A fitted model's guesses for possibly hypothetical materials (not first-principles results).

Formula; Space group; System; Theory; Remark; Acceptor ionization energy (-1/0) [eV]
MoTe2; R3m; N on Te's site; ML-r2SCAN+rVV10 with HSE06 band edges; further charges may be stable; 0.40
C8H8Cu2Ge8; P2_1/c, monoclinic; V_{H} center; ML-r2SCAN+rVV10 with HSE06 band edges; further charges may be stable; 1.41
CuP2Se; Pbca; N on Se's site; ML-r2SCAN+rVV10 with HSE06 band edges; further charges may be stable; 0.47
In3GaP4; P-43m; N on P's site; ML-HSE06 hybrid DFT; further charges may be stable; 1.79
Al2SiO5; Pnma, orthorhombic; Mn_{Si} center; ML-HSE06 hybrid DFT; further charges may be stable; 2.94
RhGeS; P2_1/c, monoclinic; As_{S} center; ML-HSE06 hybrid DFT; further charges may be stable; 0.00
Na3PdRh3S8; R-3m; Li on Na's site; ML-r2SCAN+rVV10 with HSE06 band edges; further charges may be stable; 1.24
Al2Cu2SeS3; No. 5; Tb incorporated on the Cu sublattice; ML-r2SCAN with HSE06 band edges; "further charges may be stable; 4f levels left out"; 2.60
TiHf2S6; C2/m, monoclinic; N_{S} center; ML-r2SCAN+rVV10 with HSE06 band edges; further charges may be stable; 0.00
Tl2Se2S; I4_1md, tetragonal; N_{Se} center; ML-HSE06 hybrid DFT; further charges may be stable; 0.71
Dy2OS2; P21/c; V on Dy's site; ML-HSE06 hybrid DFT; "further charges may be stable; 4f levels left out"; 1.95
AlCdAsSe; R3m, rhombohedral; In_{Cd} center; ML-r2SCAN+rVV10 with HSE06 band edges; further charges may be stable; 2.10
SrC2O2N2; R3c; N on O's site; ML-r2SCAN with HSE06 band edges; further charges may be stable; 2.51
BeSiAsP; Cc, monoclinic; Nb_{Si} center; ML-r2SCAN with HSE06 band edges; further charges may be stable; 1.31
WSc6O12; R-3, rhombohedral; Nb_{W} center; ML-r2SCAN with HSE06 band edges; further charges may be stable; 0.84
GaScN2; I-42d; interstitial N; ML-r2SCAN with HSE06 band edges; further charges may be stable; 2.16
U2CuS4; P2/m, monoclinic; V_{S} center; ML-HSE06 hybrid DFT; further charges may be stable; 0.89
Y2SiO5 (yttrium orthosilicate); No. 15; Mn incorporated on the Y sublattice; ML-r2SCAN with HSE06 band edges; further charges may be stable; 3.06
AlN; P42/mnm; Ni on Al's site; ML-DD-RSH-CAM; further charges may be stable; 2.61
GaZnCuSe3; Cm, monoclinic; Mg_{Ga} center; ML-HSE06 hybrid DFT; further charges may be stable; 0.07
CdCuAgSiS4; I-4, tetragonal; P_{S} center; ML-r2SCAN with HSE06 band edges; further charges may be stable; 1.10
CsTaB2O6; Pmn21; W on Ta's site; ML-HSE06 hybrid DFT; further charges may be stable; 4.29
BiIn3As2Se3S6; C2, monoclinic; Bi_{As} center; ML-r2SCAN+rVV10 with HSE06 band edges; further charges may be stable; 1.88
RbSn2(PO4)3; R-3; N on O's site; ML-HSE06 hybrid DFT; further charges may be stable; 3.06
AgBe3GaO5; P1; Ag on Be's site; ML-HSE06 hybrid DFT; further charges may be stable; 1.10
Si; P6_3/mmc, hexagonal; B_{Si} center; ML-HSE06 hybrid DFT; further charges may be stable; 0.04
Al16Si11Ge3Se7S13; Pmm2, orthorhombic; V_{Si} center; ML-HSE06 hybrid DFT; further charges may be stable; 0.78
Li2Se2; P-1, triclinic; N_{Se} center; ML-HSE06 hybrid DFT; further charges may be stable; 1.23
PtN2S2; C2/m, monoclinic; C_{N} center; ML-DD-RSH-CAM; further charges may be stable; 2.30
InSc2N3; Imm2, orthorhombic; Sc_{i} center; ML-r2SCAN with HSE06 band edges; further charges may be stable; 2.03
garnet-type In2Ca3Si3O12; -; Mn_{In} center; ML-r2SCAN with HSE06 band edges; further charges may be stable; 3.49
C6H6NKO3S; P2_1/c, monoclinic; V_{H} center; ML-r2SCAN+rVV10 with HSE06 band edges; further charges may be stable; 2.64